crystal	theory	unrelaxed separation energy per unit area [J/m²]
monolayer InSe on Pt(100)	ML-r2SCAN+rVV10	1.39